Compound  Space group  System  Method  Formation energy [eV]
Sr2MgMoN4  #59  neutral vacancy on the nitrogen sublattice, N-rich  ML-r2SCAN meta-GGA  3.01
InZr5N3  Cmmm  neutral N vacancy, N-rich  ML-r2SCAN meta-GGA  3.94
B(NO2)(NO3)4  #5  neutral vacancy on the oxygen sublattice, O-rich  ML-r2SCAN+rVV10  0.58
NdPd4Ag  #216  neutral vacancy on the palladium sublattice, Pd-rich  ML-r2SCAN meta-GGA  1.11